Surrogate-model predictions

| compound | space group | case | theory | result |
|---|---|---|---|---|
| wurtzite AlN | - | C on Al's site next to Hf on Al's site | surrogate HSE06 | binding energy of the complex formed via C_Al(0) + Hf_Al(+1) → C_Al–Hf_Al(+1) 0.97 eV |
| zinc-blende GaAs | - | one Ga atom in place of a host As atom with the C interstitial as its nearest neighbour | estimated HSE06 | binding energy (attraction positive) for Ga_As(0) + C_i(0) → Ga_As–C_i(0) 1.87 eV |
| 3C-SiC | F-43m | interstitial K atom and one Ti atom in place of a host C atom side by side | estimated HSE06 | neutral complex dissociation energy 0.43 eV |
| Hf0.5Zr0.5O2 in hafnia's polar orthorhombic form, with Hf and Zr in alternate (001) planes | - | Fe on Hf's site next to Si on Hf's site | ML-HSE06 | fixed-charge binding energy (q = -1) 0.26 eV |
| cubic In2O3 | - | nearest-neighbour configuration of a vacancy left by a missing In atom and Ca substituting for In | ML-estimated HSE06 | binding energy of the neutral pair 1.42 eV |
| β-Ga2O3 | C2/m | complex of the O_i defect and a single Be atom replacing Ga at nearest-neighbour separation | ML-estimated HSE06 | binding energy (Fermi level at the conduction band's bottom) -0.6 eV |
| wurtzite GaN | - | nearest-neighbor pair of a C_i interstitial and Ca replacing a Ga atom | ML-HSE06 | binding energy (positive if they attract) (Ca_Ga(-1) + C_i(+1) → Ca_Ga–C_i(0)) 1.02 eV |